| Compound | Symmetry | Method | Atomic volume [Å3/atom] |
|---|---|---|---|
| Ta6ZnMoRh8 | P-3m1 | ML-r²SCAN | 15.3 |